Rough figures, taken from calculations and perturbed at random

[approximate HSE06] HfZrO4 (Pc), complex of Sr at a Hf site and Ta at a Hf site, an ordered alloy: pair binding energy at total charge -2 = 0.08 eV
[approximate r2SCAN] GaN (P63mc), S in interstitial configuration in charge state 0, wurtzite: energy barrier for diffusion (excluding formation) (within the (0 0 1) plane) = 1.34 eV
[approximate HSE06] 4H-SiC, complex of P at a C site and a vacant C site: binding energy of the complex formed via P_C(+1) + v_C(+2) → P_C–v_C(+3) = -0.39 eV
[approximate HSE06] monoclinic HfO2, Zr on Hf's site next to interstitial H: binding energy (positive if they attract) (Zr_Hf(0) + H_i(-1) → Zr_Hf–H_i(-1)) = -0.09 eV
[approximate HSE06] β-Si3N4 (P63/m), N vacancy adjacent to the H interstitial (remark: the host may rearrange around v_N–H_i(0)): 0/-2 level, VBM-referenced = 3.89 eV
[approximate r2SCAN] TiO2 (I41/amd), interstitial Ta diffusion, anatase, charge +5 (remark: In r2SCAN a form with the displaced host atom further from the guest, or the host further rearranged, lies up to 0.3 eV below the lowest compact form): long-range migration barrier (in all three dimensions) = 2.06 eV
[approximate HSE06] α-quartz SiO2 (P3221), C replacing an O atom beside Al in place of one Si atom (remark: Al_Si–C_O(+3) may not be converged): complex binding energy with E_F at the valence band's top = 5.6 eV
[approximate r2SCAN] rock-salt TiC, B_int: migration barrier (in all three dimensions) = 1.63 eV
[approximate HSE06] SiGe, ordered as zinc blende (the real alloy is random), V_Si defect and Sn on the Ge sublattice on neighbouring sites: CBM-referenced depth of ε(0/-1) = 0.91 eV
[approximate HSE06] rock-salt MgO, nearest-neighbor pair of a missing O atom and N at an O site: energy lowering upon pairing, N_O(-1) + v_O(0) → N_O–v_O(-1) = -0.04 eV
[approximate HSE06] bixbyite In2O3 (Ia-3), nearest-neighbor pair of a hydrogen interstitial and zirconium replacing an indium atom: binding energy of the pair in charge state +2 = 0 eV
[approximate HSE06] In0.5Ga0.5As, with In and Ga in alternate (001) planes (the real alloy is mostly random), missing In atom beside Be on the Ga site (remark: Be_Ga–v_In can rearrange into a lower defect; v_In can rearrange into a lower defect): complex binding energy, Be_Ga(-1) + v_In(-1) → Be_Ga–v_In(-2) = 0.07 eV
[approximate HSE06] wurtzite AlN, first-neighbour pair formed by substitutional Ga on the Al site and Zr on the Al sublattice: location of ε(0/-1) above the valence band edge = 5.02 eV
[approximate HSE06] c-Si, F interstitial beside a Te_Si substitution: transition level above valence band (+1/0) = 1.39 eV
[approximate HSE06] crystalline InGaZnO4, with Ga and Zn ordered in rows, empty Zn lattice site in the first coordination shell of the H interstitial (remark: the host may rearrange around v_Zn(0)): binding energy (positive if they attract) (between neutral defects) = 3.57 eV
[approximate HSE06] zinc-blende GaAs, Ga on As's site next to Sn on Ga's site (remark: Ga_As–Sn_Ga(+1) can rearrange into a lower defect; Ga_As–Sn_Ga(0) can rearrange into a lower defect): transition level below conduction band (+1/0) = 1.09 eV
[approximate HSE06] zircon-type HfSiO4, V_Si defect and Ti substituting for Hf side by side (remark: the host may rearrange around Ti_Hf–v_Si(-5); Ti_Hf–v_Si(-5) may not be converged; Ti_Hf–v_Si can rearrange into a lower defect; v_Si(-4) may not be converged; v_Si can rearrange into a lower defect): pair binding energy at total charge -5 = -0.84 eV
[approximate r2SCAN] quartz-type GeO2, Ni atom at an interstitial site in charge state +1, unpaired electrons: 1: migration barrier (along [0 0 1]) = 0.36 eV
[approximate HSE06] zinc-blende ZnSe, complex of substitutional In on the Zn sublattice and a N atom occupying a Se site: fixed-charge binding energy (q = 0) = 0.4 eV
[approximate HSE06] beta-Ga2O3, Al_Ga-Ge_Ga complex: binding energy of the pair in charge state +1 = 0.24 eV
[approximate r2SCAN] SrTiO3, F in interstitial configuration [+1], tetragonal (remark: r2SCAN's barrier changed by +0.56 eV from the smaller supercell to the larger, so it may not be converged in the cell's size; At the highest saddle the closed shell isn't the lowest electronic state): activation energy for migration (in all three dimensions) = 2.62 eV
[approximate HSE06] zircon-type ZrSiO4, F on O's site next to a vacancy of O (remark: the host may rearrange around F_O(-1)): binding energy (positive if they attract) (Fermi level at the host's own trapped electron's level) = 0.27 eV
[approximate HSE06] θ-Al2O3, first-neighbour pair formed by the F_O substitutional defect and F at a site normally held by O: binding energy for F_O(+1) + F_O(+1) → F_O–F_O(+2) = -0.01 eV
[approximate HSE06] monoclinic ZrO2, vacant zirconium site beside tantalum at a zirconium site (remark: the host may rearrange around Ta_Zr–v_Zr(0); the host may rearrange around v_Zr(-1); v_Zr can rearrange into a lower defect): energy released by the reaction Ta_Zr(+1) + v_Zr(-1) → Ta_Zr–v_Zr(0) = 0.77 eV
[approximate HSE06] diamond, Al on C's site next to Mg on C's site: thermodynamic charge transition level (+1/0) from the valence band = 0.82 eV
[approximate HSE06] cubic InP (F-43m), complex of Se at a P site and Sn in place of one In atom: ε(+1/0) − E_V = 0.68 eV
[approximate HSE06] wurtzite ZnO, substitutional Cu on the Zn site in the first coordination shell of Li substituting for Zn (remark: a level of Li_Zn(0) may be missing; Li_Zn probably holds its hole too weakly here): binding energy, neutral complex from neutral partners = 0.76 eV
[approximate r²SCAN] zinc-blende boron nitride (F4̄3m, #216), interstitial vanadium diffusion, q=+2, unpaired electrons: 3 (remark: If the spin changes on the way, to 1 unpaired electrons, the barrier in r2SCAN could be as low as 1.42 eV; If the spin changes on the way, to 1 unpaired electrons, the barrier in HSE06 could be as low as 1.44 eV): migration barrier (in all three dimensions) = 2.07 eV
[approximate r2SCAN] orthorhombic YF3, H interstitial with charge -1: migration enthalpy (in all three dimensions) = 0.74 eV
[approximate HSE06] zinc-blende ZnS, vacant Zn site paired with a vacancy on the Zn site (remark: v_Zn–v_Zn(+1) can rearrange into a lower defect; the host may rearrange around v_Zn–v_Zn(+1); v_Zn–v_Zn(0) can rearrange into a lower defect; v_Zn–v_Zn can rearrange into a lower defect): +1/0 level, VBM-referenced = 0.21 eV
[approximate HSE06] fluorite CaF2, nearest-neighbour configuration of a single Y atom replacing Ca and Y on the Ca sublattice (remark: the host may rearrange around Y_Ca–Y_Ca(-1); the host may rearrange around Y_Ca(-1)): binding energy (attraction positive) for Y_Ca(-1) + Y_Ca(0) → Y_Ca–Y_Ca(-1) = 1.1 eV
[approximate HSE06] C-type Sc2O3, nearest-neighbor pair of a vacant oxygen site and fluorine at an oxygen site: transition level below conduction band (+2/+1) = 2.07 eV